Approximate values: calculated results with some random noise added.

The approximate r2SCAN meta-GGA free energy of segregation to grain boundaries for P-doped hcp-Co at 800 K is about -0.44 eV.
Q: What is the approximate r2SCAN meta-GGA free energy of segregation to grain boundaries for Os dissolved in Rh at 550 K? A: about -0.31 eV.
The free energy of segregation to grain boundaries for C dissolved in Co at 750 K, according to approximate r2SCAN meta-GGA, is -0.8 eV.
Within the approximate r2SCAN meta-GGA approximation, the free energy of segregation to grain boundaries for Cl in Rh at 650 K takes the value about -1.43 eV.
Going by approximate r2SCAN meta-GGA, the free energy of segregation to grain boundaries for Ca dissolved in Rh at 800 K should be about -1.08 eV.
Entry for Li dissolved in Ru at 700 K: approximate r2SCAN meta-GGA free energy of segregation to grain boundaries = -0.66 eV.
Turning to Cr dissolved in W at 500 K, the approximate r2SCAN meta-GGA free energy of segregation to grain boundaries amounts to -0.58 eV.
Density functional theory with approximate r2SCAN meta-GGA puts the free energy of segregation to grain boundaries for Y in W at 800 K at -1.65 eV.
The approximate r2SCAN meta-GGA data give the free energy of segregation to grain boundaries for Br dissolved in Al at 550 K as about -1.7 eV.
Approximate r2SCAN meta-GGA | S dissolved in Pt at 850 K | free energy of segregation to grain boundaries | about -1.23 eV
The free energy of segregation to grain boundaries for Ti dissolved in Pt at 500 K, according to approximate r2SCAN meta-GGA, is -0.12 eV.
For Re dissolved in Pd at 450 K, we find the approximate r2SCAN meta-GGA free energy of segregation to grain boundaries to be about -0.4 eV.
The entry for Mo in Pd at 500 K records the approximate r2SCAN meta-GGA free energy of segregation to grain boundaries as about -0.16 eV.
Within approximate r2SCAN meta-GGA, the free energy of segregation to grain boundaries for Rh dissolved in Pd at 900 K comes to -0.09 eV.
With exchange and correlation described by approximate r2SCAN meta-GGA, the free energy of segregation to grain boundaries for Cd dissolved in Au at 850 K is about -0.37 eV.
If you need the free energy of segregation to grain boundaries for vanadium dissolved in Ir at 850 K, approximate r2SCAN meta-GGA gives -0.23 eV.
Modelling La dissolved in Ti at 900 K with approximate r2SCAN meta-GGA, one finds that the free energy of segregation to grain boundaries is -0.3 eV.
The predicted free energy of segregation to grain boundaries for Rh dissolved in Au at 550 K, using approximate r2SCAN meta-GGA, is 0.05 eV.
